The numbers that follow are not calculations or measurements: all are machine-learned estimates of what the specified method would give. Some random noise has been added.

The ML-HSE06 hybrid DFT association energy for neutral defects (energy cost of separating the pair) for an Al interstitial defect next to a vanadium interstitial defect in magnesia is 2.6 eV.
We consider H on O's site next to Te on O's site in ceria (CeO2) (Fm-3m), for which the ML-HSE06 hybrid DFT binding energy (positive if they attract) (between neutral defects) is 0.23 eV.
For reference, the ML-HSE06 hybrid DFT binding energy Eb (positive = bound) for neutral pair from neutral constituents for a defect pair of an iron interstitial and an aluminum interstitial in tetragonal SnO is 0.2 eV.
In the case of a beryllium–vacancy defect pair (Be_Zn–V_Ga) in InGaZnO4 (P2/m, no. 10, modeled as an ordered alloy), the E_bind (positive if bound) for neutral defects from ML-HSE06 hybrid DFT is 0.8 eV.
With the ML-HSE06 hybrid DFT functional, the binding energy Eb (energy cost of separating the pair) for neutral pair from neutral constituents for a carbon–antimony defect pair (C_{N}–Sb_{N}) in hexagonal BN works out to 1.1 eV.
